# Approximate values from a learned model for possibly hypothetical materials (not simulated directly)

compound; space group; case; functional; remark; result
glassy Co0.84Sc0.16; -; -; ML-r2SCAN; a learned potential made the glass; volumetric mass density 7.51 g/cc
triclinic Mg2Zr2H3I6Cl3; P-1, triclinic; -; ML-r2SCAN+rVV10; -; modulus of rigidity (G) 8.7 GPa
monoclinic Th3As5S; P21/c, monoclinic; -; ML-r2SCAN+D4; -; modulus of rigidity (G) 53 GPa
MgBeGe2As4; I-4; -; ML-r2SCAN; without LO-TO splitting; maximum zone-center phonon frequency (no LO-TO splitting) 452 1/cm
La2NbO4; R-3m; -; ML-r2SCAN, quasi-harmonic to first order; -; r²SCAN orientation-averaged coefficient of linear thermal expansion at 300 K 7.8 ×10⁻⁶ K⁻¹
monoclinic C11H13N5O4; P21, monoclinic; -; ML-r2SCAN+rVV10; -; CBM effective mass 9.4 m_0
interface of β-In0.5Al1.5O3 with β-AlGa0.75In0.25O3 grown on β-Ga2O3(−201); -; -; an ML model of a dielectric-dependent hybrid+SOC; this method failed a lab check; valence band offset (β-Al1.5In0.5O3 relative to β-AlIn0.25Ga0.75O3) 0.01 eV
tetragonal dizirconium carbide (Zr2C); I4/mcm, tetragonal; carbon–zirconium anti-site defect pair, charge: 0; ML-r2SCAN; -; formation energy of a pair of neighbouring anti-site defects 10.89 eV